At the ML-r2SCAN+rVV10 level, hexagonal La₅Bi₃ (#193) shows a bulk modulus B0 of 53 GPa. At the ML-DFT (r2SCAN) level, monoclinic Ca₉Dy₂HfMo₃O₂₀ (#11) shows a bulk modulus B0 of 145 GPa. According to ML-DFT (r2SCAN), Ag2NiGe (F-43m) has a bulk modulus B0 of 124 GPa. At the ML-DFT (r2SCAN) level, cubic Sc₃CaN₃ (#217) shows a bulk modulus B0 of 128 GPa.